Estimated by a model fitted to DFT

We ran ML-HSE06 on P_{O}-Liᵢ in alpha-quartz silica (P3₂21) (remark: shallow levels aren't counted) and found that its (2-/0) thermodynamic transition level above the valence band edge is 7.44 eV.
We ran ML-HSE06 on Moᵢ-Niᵢ in molybdenite (molybdenum disulfide) (P6₃/mmc) (remark: shallow levels aren't counted) and found that its (+/2+) thermodynamic transition level above the valence band edge is 0.74 eV.
When C on P's site next to interstitial vanadium (V, which isn't a vacancy) in zinc-blende InP (F-43m) is calculated with ML-estimated HSE06 (remark: shallow levels aren't counted), the (0/+) thermodynamic transition level above the valence band edge is 1.01 eV.
We ran ML-predicted HSE06 on Be_{Si}-Pt_{C} in 4H-silicon carbide (remark: shallow levels aren't counted) and found that its (2-/-) thermodynamic transition level above the valence band edge is 2.66 eV.
When N on O's site next to interstitial F in MgO (Fm-3m) is calculated with ML-estimated HSE06 (remark: shallow levels aren't counted), the (-/0) thermodynamic transition level above the valence band edge is 2.4 eV.
We ran surrogate HSE06 on Hf_{B}-Lu_{B} in h-boron nitride (P6₃/mmc) (remark: shallow levels aren't counted) and found that its (0/+) thermodynamic transition level above the valence band edge is 3.81 eV.
When B_{Al}-Mn_{Al} in wurtzite aluminum nitride is calculated with ML-predicted HSE06 (remark: shallow levels aren't counted), the (0/+) thermodynamic transition level above the valence band edge is 1.39 eV.
When Sr_{Hf}-Cuᵢ in hafnium oxide (HfO₂) (Pca2₁) is calculated with surrogate HSE06 (remark: shallow levels aren't counted), the (3-/-) thermodynamic transition level above the valence band edge is 5.14 eV.
We ran ML-predicted HSE06 on Sr_{Si}-Ti_{Hf} in hafnium silicate (HfSiO₄) (I4₁/amd) (remark: shallow levels aren't counted) and found that its (-/0) thermodynamic transition level above the valence band edge is 2.01 eV.
When B on Cu's site next to interstitial F in Cu2O (Pn-3m) is calculated with ML-HSE06 (remark: shallow levels aren't counted), the (0/+) thermodynamic transition level above the valence band edge is 1.33 eV.
When P_{Zr}-Y_{Zr} in monoclinic zirconia (P2₁/c) is calculated with surrogate HSE06 (remark: shallow levels aren't counted), the (+/2+) thermodynamic transition level above the valence band edge is 0.23 eV.
When interstitial Ni next to interstitial Si in diamond cubic Si (Fd-3m) is calculated with ML-predicted HSE06 (remark: shallow levels aren't counted), the (0/2+) thermodynamic transition level above the valence band edge is 0.49 eV.
We ran surrogate HSE06 on K_{Si}-V_{N} in sinoite (disilicon dinitride oxide) (remark: shallow levels aren't counted) and found that its (4-/3-) thermodynamic transition level above the valence band edge is 6.1 eV.
We ran ML-estimated HSE06 on F_{As}-F_{As} in ZB gallium arsenide (remark: shallow levels aren't counted) and found that its (0/2+) thermodynamic transition level above the valence band edge is 0.65 eV.
When La_{Hf}-Cᵢ in HZO (HfZrO₄) (Pc) (ordered alloy structure) is calculated with surrogate HSE06 (remark: shallow levels aren't counted), the (3-/-) thermodynamic transition level above the valence band edge is 3.85 eV.
We ran ML-HSE06 on Al_{In}-Cu_{Ga} in CuAu-I ordered As₂GaIn (P4̄m2) (ordered alloy structure) (remark: shallow levels aren't counted) and found that its (2-/-) thermodynamic transition level above the valence band edge is 0.35 eV.